ML-r²SCAN gives tetragonal Fe10ScGe2 in I4/mmm an abs(P(EF)) of 33 %.